The following values are all machine-learning estimates of the named functional's results, rather than calculations or measurements. Some random noise has been added.

System: a defect pair of substitutional arsenic on the germanium site and substitutional hafnium on the germanium site in zinc-blende Si0.5Ge0.5 (an ordered alloy); functional: ML-predicted HSE06 hybrid DFT; pairing energy for neutral defects (energy released on pairing): 0.72 eV.
Note on an indium–titanium defect pair (In_Si–Ti_Si) in diamond cubic silicon (Fd-3m): binding energy (positive if they attract) (between neutral defects) with ML-predicted HSE06 hybrid DFT is about -0.1 eV.
As for a chromium–chlorine defect pair (Cr_Ge–Clᵢ) in diamond-cubic Ge, the binding energy (positive if they attract) (between neutral defects) with ML-predicted HSE06 hybrid DFT comes out at 1.20 eV.
Here the E_bind (neutral pair from neutral constituents, energy released on pairing) for the iron-nitrogen pair (Fe_Si–Nᵢ) in zinc-blende SiGe (F4̄3m, modeled as an ordered alloy) is given by ML-predicted HSE06 hybrid DFT as 1.37 eV.
For the CV complex in diamond-cubic germanium after capturing one chromium atom in an interstitial position (remark: all defects neutral), the interstitial-to-cluster binding energy at the ML-predicted HSE06 hybrid DFT level of theory is 4.25 eV.
ML-predicted HSE06 hybrid DFT | a complex of one vacancy and one Si and three C on adjoining lattice sites in Ge | total association energy (energy released when the vacancy and all dopants come together, all species neutral) | 0.2 eV
Checked the ML-predicted HSE06 hybrid DFT total neutral-cluster binding energy for a vacant site bordered by four B in substitutional positions in α-Ge and got 0.4 eV.
ML-predicted HSE06 hybrid DFT puts the binding energy (positive if they attract) (between neutral defects) for Al on Si's site next to interstitial Zn in zinc-blende SiGe (F-43m, an ordered alloy) at 1.43 eV.
The ML-predicted HSE06 hybrid DFT prediction for the total binding energy (energy released on assembling the neutral cluster from isolated neutral defects) of the vacancy-dopant cluster TeBe3V in Si is 7.7 eV.
Our ML-predicted HSE06 hybrid DFT estimate of the total binding energy for a vacant site bordered by two C and two Zn in substitutional positions in diamond cubic Si (Fd-3m) (remark: all defects neutral) is 4.1 eV.
